Estimated by a model fitted to DFT

According to ML-r2SCAN+rVV10, ZrO2(111) (Fm-3m) covered by YAg(100) (Pm-3m) (remark: this method failed a lab check: work of separation) has a work of separation of 1.86 J/m².
At the ML-r2SCAN+rVV10 level, P6/mmm MgB2(10-11) on R-3m LiPb(11-20) shows a work of separation of 1.3 J/m².
According to ML-r2SCAN+rVV10, Si3Ge(210) (P-4m2) [diamond structure (310)] covered by PdGe(111) (Pnma) (remark: this method failed a lab check: work of separation) has a work of separation of 2.14 J/m².
At the ML-r2SCAN+rVV10 level, RuGe(100) (P2_13) covered by Co2Si(001) (Pnma) (remark: this method failed a lab check: work of separation) shows a work of separation of 3.68 J/m².
At the ML-r2SCAN+rVV10 level, Fddd TiGe2(111) on P4/mbm Ta3B2(100) shows a work of separation of 3.85 J/m².
According to ML-r2SCAN+rVV10, HoRh(110) (Pm-3m) covered by WC(11-20) (P-6m2) has a work of separation of 3.67 J/m².
At the ML-r2SCAN+rVV10 level, Im-3m W(110) on P42/mnm CoF2(110) (remark: this method failed a lab check: work of separation) shows a work of separation of 1.23 J/m².
At the ML-r2SCAN+rVV10 level, NbN(10-12) (P-6m2) covered by TaB(001) (Cmcm) shows a work of separation of 4.6 J/m².
According to ML-r2SCAN+rVV10, InSe(0001) (R3m) covered by BeTe(110) (F-43m) has a work of separation of 0.18 J/m².
At the ML-r2SCAN+rVV10 level, NaTlO2(10-14) (R-3m) covered by Hf2Si(101) (I4/mcm) (remark: this method failed a lab check: work of separation) shows a work of separation of 3.38 J/m².
According to ML-r2SCAN+rVV10, SrGd2O4(100) (Pnma) covered by Ti5Si4(100) (P4_12_12) (remark: this method failed a lab check: work of separation) has a work of separation of 1.96 J/m².
At the ML-r2SCAN+rVV10 level, Bi2Se3(0001) (R-3m) covered by TaO2(110) (P4_2/mnm) (remark: this method failed a lab check: work of separation) shows a work of separation of 0.62 J/m².
According to ML-r2SCAN+rVV10, KAlF4(001) (P4/mbm) covered by Nb3Au(110) (Pm-3n) (remark: this method failed a lab check: work of separation) has a work of separation of 0.35 J/m².
At the ML-r2SCAN+rVV10 level, Sr3GeO(010) (Pnma) covered by Nb3Pt(100) (Pm-3n) (remark: this method failed a lab check: work of separation) shows a work of separation of 2.03 J/m².
At the ML-r2SCAN+rVV10 level, I4/mmm TaNi2(001) on Ia-3 Pr2O3(100) (remark: this method failed a lab check: work of separation) shows a work of separation of 1.62 J/m².
At the ML-r2SCAN+rVV10 level, Os(0001) on Ta-ended TaN(0001) (tungsten carbide structure) (remark: this method has passed no lab check, and failed one on pairs that react) shows a work of separation of 6.7 J/m².
According to ML-r2SCAN+rVV10, I-43m Li3NbO4(110) on Fm-3m NaBr(110) has a work of separation of 0.49 J/m².
According to ML-r2SCAN+rVV10, Os(0001)/W2B(101) (CuAl2 structure) (remark: this method has passed no lab check, and failed one on pairs that react) has a work of separation of 5.68 J/m².
According to ML-r2SCAN+rVV10, CaSO4(100) (Cmcm) covered by AuSn(10-11) (P6_3/mmc) (remark: this method failed a lab check: work of separation) has a work of separation of 0.35 J/m².
At the ML-r2SCAN+rVV10 level, Co3O4(110) (Fd-3m) covered by SrSnO3(001) (Pnma) shows a work of separation of 2.61 J/m².
At the ML-r2SCAN+rVV10 level, RuAl(110)/VSi2(0001) (C40 structure) (remark: this method has passed no lab check, and failed one on pairs that react) shows a work of separation of 4.53 J/m².
At the ML-r2SCAN+rVV10 level, Co(0001)/SrSnO3(001) (orthorhombic perovskite structure) (remark: this method failed a lab check: a work of adhesion's change between two substrates) shows a work of separation of 2.16 J/m².
At the ML-r2SCAN+rVV10 level, PdAs2(110) (Pa-3) covered by CuTe(001) (Pmmn) shows a work of separation of 0.41 J/m².
According to ML-r2SCAN+rVV10, AgScO2(0001) (R-3m) covered by HfIr3(111) (Pm-3m) (remark: this method failed a lab check: work of separation) has a work of separation of 2.1 J/m².
At the ML-r2SCAN+rVV10 level, R-3m RbLuSe2(10-14) on P63/mmc CuAlO2(11-20) shows a work of separation of 0.72 J/m².
At the ML-r2SCAN+rVV10 level, V2AlC(0001) (P6_3/mmc) covered by LaPt2(110) (Fd-3m) shows a work of separation of 3.8 J/m².
At the ML-r2SCAN+rVV10 level, ZrO2(111) (Fm-3m) covered by PtSn2(110) (Fm-3m) (remark: this method failed a lab check: work of separation) shows a work of separation of 0.44 J/m².
According to ML-r2SCAN+rVV10, PbTe(110) (Fm-3m) covered by NbN(100) (Fm-3m) (remark: this method failed a lab check: work of separation) has a work of separation of 0.97 J/m².
At the ML-r2SCAN+rVV10 level, CdS(11-20) (P6_3mc) covered by CoPt(100) (P4/mmm) (remark: this method failed a lab check: work of separation) shows a work of separation of 1.5 J/m².
According to ML-r2SCAN+rVV10, Ta2GaC(0001) (P6_3/mmc) covered by PrPt2(110) (Fd-3m) has a work of separation of 4.2 J/m².
According to ML-r2SCAN+rVV10, AlTi4N3(0001) (P6_3/mmc) covered by ZrSiSe(001) (P4/nmm) has a work of separation of 2.73 J/m².
According to ML-r2SCAN+rVV10, Si(100) (Fd-3m) covered by Yb(100) (Fm-3m) (remark: this method failed a lab check: work of separation) has a work of separation of 3.44 J/m².